crystal, method, remark, EWF [eV]
a-SiO2/Ag3Mo interface, ML-r²SCAN, a learned potential made the glass; this method failed a lab check, 4.0
a-HfO2/Ru3Sb interface, ML-r²SCAN, a learned potential made the glass; this method failed a lab check, 4.5
"a-Al2O3/VTl interface, with 4.5 O/nm² at the interface", ML-r²SCAN, a learned potential made the glass; this method failed a lab check, 4.5
a-Al2O3/crystalline W3Zn interface, ML-r²SCAN, a learned potential made the glass; this method failed a lab check, 4.3
"a-HfO2/largely disordered Cd interface, with 4.5 O/nm² at the interface", ML-r²SCAN, a learned potential made the glass; this method failed a lab check, 4.9
a-ZrO2/Rh interface, ML-r²SCAN, a learned potential made the glass; this method failed a lab check, 4.8
"a-ZrO2/crystalline SiZrC2 interface, with 4.5 O/nm² at the interface", ML-r²SCAN, a learned potential made the glass; this method failed a lab check, 3.7
"a-ZrO2/Zr3Sn interface, with 7 O/nm² at the interface", ML-r²SCAN, a learned potential made the glass; this method failed a lab check, 3.6
Mn3Ca on amorphous HfSiO4, ML-r²SCAN, a learned potential made the glass; this method failed a lab check, 3.6
SrIr on amorphous SiO2, ML-r²SCAN, a learned potential made the glass; this method failed a lab check, 2.9
"a-ZrO2/PtSb interface, with 2 O/nm² at the interface", ML-r²SCAN, a learned potential made the glass; this method failed a lab check, 5.0
a-HfO2/Ti3Mo interface, ML-r²SCAN, a learned potential made the glass; this method failed a lab check, 3.6
a-SiO2/La3Au interface, ML-r²SCAN, a learned potential made the glass; this method failed a lab check, 3.1
a-ZrO2/largely disordered Al3Mg interface, ML-r²SCAN, a learned potential made the glass; this method failed a lab check, 3.6
a-SiO2/crystalline Hf3ScN4 interface, ML-r²SCAN, a learned potential made the glass; this method failed a lab check, 4.3
a-HfSiO4/largely disordered AlY interface, ML-r²SCAN, a learned potential made the glass; this method failed a lab check, 3.6
a-HfSiO4/RhZr interface, ML-r²SCAN, a learned potential made the glass; this method failed a lab check, 4.0
"a-ZrO2/La3Cr interface, with 2 O/nm² at the interface", ML-r²SCAN, a learned potential made the glass; this method failed a lab check, 3.5
"a-ZrO2/Pd3Cu interface, with 7 O/nm² at the interface", ML-r²SCAN, a learned potential made the glass; this method failed a lab check, 6.0
"a-HfO2/PtSn interface, with 2 O/nm² at the interface", ML-r²SCAN, a learned potential made the glass; this method failed a lab check, 4.9
a-SiO2/AuTi interface, ML-r²SCAN, a learned potential made the glass; this method failed a lab check, 4.1
a-HfO2/Mo3V interface, ML-r²SCAN, a learned potential made the glass; this method failed a lab check, 3.8
"a-ZrO2/crystalline BaN interface, with 2 O/nm² at the interface", ML-r²SCAN, a learned potential made the glass; this method failed a lab check, 3.6
largely disordered Al3Lu on amorphous HfO2, ML-r²SCAN, a learned potential made the glass; this method failed a lab check, 3.5
a-Al2O3/HfSn interface, ML-r²SCAN, a learned potential made the glass; this method failed a lab check, 4.0
a-HfO2/crystalline Mo3NbC4 interface, ML-r²SCAN, a learned potential made the glass; this method failed a lab check, 4.3
"a-Al2O3/crystalline Mo3AlC4 interface, with 7 O/nm² at the interface", ML-r²SCAN, a learned potential made the glass; this method failed a lab check, 4.6
a-ZrO2/crystalline ZrAlN2 interface, ML-r²SCAN, a learned potential made the glass; this method failed a lab check, 3.5
a-SiO2/Y3Co interface, ML-r²SCAN, a learned potential made the glass; this method failed a lab check, 3.1
a-HfO2/Os3Ba interface, ML-r²SCAN, a learned potential made the glass; this method failed a lab check, 3.4
largely disordered Zr3Cr on amorphous ZrO2 with 7 O/nm² between them, ML-r²SCAN, a learned potential made the glass; this method failed a lab check, 3.6
crystalline Ta3RuZr4 on amorphous HfO2 with 4.5 O/nm² between them, ML-r²SCAN, a learned potential made the glass; this method failed a lab check, 3.7